Machine-learning estimates, not calculations

Crystal & Functional & Remark & Work of separation [J/m²] \\
\hline
I4/mmm TiGa3(001) on top of R-3 MgTiO3(01-12) & surrogate r²SCAN+rVV10 & this method failed a lab check: work of separation & 2 \\
Fm-3m Al(110) on top of Pna21 BiInO3(010) & surrogate r²SCAN+rVV10 & this method failed a lab check: work of separation & 1.83 \\
Cmcm YSi(010) on top of P4/mbm Mo3B2(100) & surrogate r²SCAN+rVV10 & - & 2.77 \\
Sb(0001)/LaAlO3(10−10) & surrogate r²SCAN+rVV10 & this method failed a lab check: a work of adhesion's change between two substrates & 0.36 \\
P63/mcm Sc5Ge3(0001) on top of P-3m1 AgScSe2(0001) & surrogate r²SCAN+rVV10 & this method failed a lab check: work of separation & 2.49 \\
Fm-3m SrCl2(110) on top of P21/c LaVO4(001) & surrogate r²SCAN+rVV10 & - & 0.67 \\
Fm-3m Co(111) on top of Im-3m Fe(100) & surrogate r²SCAN+rVV10 & - & 4.7 \\
P42/mnm TaO2(110) on top of Pm-3m VTc(111) & surrogate r²SCAN+rVV10 & - & 2.65 \\